Estimates, from a fitted model

For each compound: ML-estimated electronic permittivity; ML-estimated formation enthalpy [eV/atom]; ML-estimated band gap [eV]; ML-estimated static dielectric constant; ML-estimated modulus of compression [GPa]
Ce₀.₉₆La₀.₀₄Fe₄P₁₂ | 22.2, -0.64, 0.12, 33.5, 146
Cd(HMoO4)2 | 3.56, -1.70, 3.7, 7.8, 43.0
CaGdO₃ | 4.00, -3.31, 4.5, 19.2, 114
Rb3PO4 | 2.42, -2.48, 5.9, 7.1, 36.6
TbBiO3 | 5.1, -2.53, 2.8, 29.3, 91
W₀.₈₈Ni₀.₁₂S₂ | 13.2, -0.75, 1.3, 12.6, 68
Pb₁.₈₃Mg₀.₁₃Nb₁.₈₇O₆.₃₉ | 5.8, -2.32, 3.4, 84, 90
Hf₃AlN₅ | 7.5, -1.77, 2.4, 28.1, 225
Sr₀.₇₅Pb₀.₂₅O | 4.80, -2.57, 3.1, 39.7, 86
CN₃ | 3.30, 0.59, 3.9, 4.00, 12.5
Al₁.₂₅Ga₀.₇₅GeO₅ | 2.99, -2.63, 6.2, 7.9, 152
SrTiP₁.₉₂V₀.₀₈O₈ | 3.26, -2.96, 3.1, 11.3, 68
AlNaS2 | 3.83, -1.47, 4.3, 8.2, 34.1
GaBr | 6.0, -0.72, 2.5, 24.1, 18.3
Sm₂BClF₁₂ | 2.06, -3.17, 6.9, 5.8, 37.9
BiF15W2 | 2.50, -2.54, 4.5, 8.4, 17.6
Sb2S5 [C2/c] | 8.8, -0.20, 1.9, 41.5, 18.0
Rb₀.₀₅K₀.₉₅I | 2.65, -1.70, 6.0, 4.97, 12.1
In₀.₉₇Ga₀.₀₃As | 12.2, -0.29, 0.43, 15.1, 59
IF₃ | 2.93, -1.33, 3.1, 5.3, 13.5
hexagonal In₀.₅₄Ga₀.₄₆N [P6₃mc, #186] | 5.9, -0.35, 1.8, 11.2, 156
Al₀.₁₀₈La₀.₀₁₂Ga₀.₃₈In₀.₅P | 9.0, -0.46, 2.0, 12.1, 77
NiF3 | 3.67, -1.85, 1.9, 6.1, 37.7
Ge2Sb2Te4S | 32.2, -0.21, 0.65, 112, 39.4